Machine-learning estimates, not calculations

TiO2 [I41/amd], +3 state of interstitial W atoms, anatase; ML-estimated r2SCAN; migration barrier: 1.75 eV
Si-I, interstitial Cl next to interstitial Li; surrogate HSE06; binding energy for E_F pinned at the valence band's top: -0.04 eV
β-Si3N4, Ca on Si's site next to Lu on Si's site; estimated HSE06; pair binding energy at total charge +2: 0.84 eV
SiC [F-43m], Ta migration by the vacancy mechanism, 3C, on Si's site, paired with a vacancy of Si, charge 0; ML-r2SCAN; migration barrier: 4.88 eV
Hf0.5Zr0.5O2 in hafnia's polar orthorhombic form, with Hf and Zr in alternate (001) planes, complex of one Si atom in place of a host Hf atom and Fe at an interstitial site at nearest-neighbour separation; ML-predicted HSE06; binding energy at E_F = mid-gap: 1.11 eV
wurtzite AlN, Sr_Al-Y_Al pair; estimated HSE06; binding energy of the complex formed via Sr_Al(-1) + Y_Al(0) → Sr_Al–Y_Al(-1): -0.04 eV
hafnon (HfSiO4), Co atom at an interstitial site beside a Cl interstitial; ML-estimated HSE06 (remark: shallow levels aren't counted); thermodynamic +1/0 level above the valence band: 3.66 eV
α-quartz SiO2 [P3221], F on O's site next to interstitial Cu; ML-HSE06; binding energy (positive if they attract) (F_O(-1) + Cu_i(+1) → F_O–Cu_i(0)): 2.59 eV